Rough figures, taken from calculations and perturbed at random.

The approximate r2SCAN prediction for the three-dimensional diffusion barrier (upper limit) of interstitial H (Hᵢ) diffusion in LaAlO₃ (lanthanum aluminum oxide) (R3̄c, rhombohedral, -1 charge state) is 1.14 eV.
For a defect pair of a substitutional N impurity at the O site and a substitutional Al impurity at the Hf site (NO–AlHf) in HfO₂ (hafnium oxide) (Pca2₁), the approximate HSE06 metastable transition level ε(3+/2+) measured down from the CBM is about 4.50 eV.
The approximate HSE06 energy barrier for three-dimensional migration for interstitial H (Hᵢ) diffusion in ZrO₂ (zirconium oxide) (P4₂/nmc, tetragonal, -1 charge state) is about 1.0 eV.
System: O replacing As or P at the interface of In₀.₅Ga₀.₅P grown on GaAs(001) (incorporated dose: 1.56x10^14 at/cm2); functional: approximate r2SCAN; segregation energy E_seg from the In₀.₅Ga₀.₅P interior: -0.06 eV.
Estimated n-SBH change for the phosphorus impurity occupying silicon site 3 in plane 4, surrounded by 4 Si, at an amorphous Co₀.₅₀Si₀.₅₀ contact on silicon (sample 2) (approximate HSE06 with spin–orbit coupling): -0.99 eV.
The approximate HSE06 value of the E_bind for neutral pair from neutral constituents (energy cost of separating the pair) for a defect pair of a vacant O site and a substitutional Sr impurity at the Hf site (VO–SrHf) in HfZrO₄ (hafnium zirconium oxide) (Pc, long-range-ordered alloy) is about 7.06 eV.
System: the S_Si defect coordinated to 2 Ti and 3 Si at site 1 in plane 1 of Si/a-Ti₀.₃₃Si₀.₆₇ junction sample 1; functional: approximate r2SCAN (Ansatz, unrelaxed); E_seg relative to the bulk: -1.2 eV.
The approximate HSE06 data give the E_bind for EF at the CBM (energy cost of separating the pair) for a defect pair of a substitutional Hf impurity at the Al site and a substitutional B impurity at the Al site (HfAl–BAl) in wurtzite AlN (P6₃mc) as 0.9 eV.
The short answer is that the approximate HSE06 Em in the (0 0 1) plane for interstitial Zr (Zrᵢ) diffusion in La₂O₃ (lanthanum oxide) (P3̄m1, hexagonal, +4 charge state) is about 1.5 eV.
Next is migration of the W_Ni–Va_Ni pair in NiSi (nickel silicide) (Pnma, orthorhombic), where approximate r2SCAN puts the three-dimensional diffusion barrier (upper limit) at 2.8 eV.
In the approximate HSE06 description of Pb_Ge or Pb_Si at the Ge/Si₀.₂₅Ge₀.₇₅(001) heterointerface (incorporated dose: 1.59x10^14 at/cm2) (remark: the alloy is an ordered stand-in), the energy of segregation from the germanium interior to the interface is about 0.03 eV.
The approximate r2SCAN prediction for the highest transition-state energy among solute hops of F migration by the vacancy mechanism in ZrN (Fm-3m, rock-salt, on N's site, paired with a vacancy of N) is about 1.13 eV.
We consider ZnS0.5Te0.5/Zn0.8125Mg0.1875S0.75Te0.25 on GaAs(001), for which the approximate HSE06 with spin–orbit coupling conduction band offset Ec(Zn₀.₈₁₂₅Mg₀.₁₈₇₅S₀.₇₅Te₀.₂₅) − Ec(ZnS₀.₅Te₀.₅) is about -0.1 eV.
For a Σ3(112) grain boundary in W with H in hole 3 and P for its tight atom, approximate HSE06 (VASP, on a learned potential's structure, coarse mesh) gives the grain boundary segregation energy per defect as -0.58 eV.
The approximate HSE06 transition level ε(-/3-) measured down from the CBM for a defect pair of a substitutional Ge impurity at the Si site and a substitutional B impurity at the Si site (GeSi–BSi) in alpha-quartz O₂Si (P3₂21) (remark: the host may rearrange around B_Si–Ge_Si(-3); some electrons of B_Si–Ge_Si(-3) may be the host's own; B_Si–Ge_Si(-3) may not be converged) is about 0.58 eV.
